# Values estimated by a neural network

compound  space group  case  method  valence band maximum below the vacuum level [eV]
NaCa3OsO6  P2, no. 3  (011) face, from the bulk band edges  ML-DFT-r2SCAN  3.02
Na3BiS3  C2/c, no. 15  (20-1) face, from the bulk band edges  ML-DFT-r2SCAN  4.58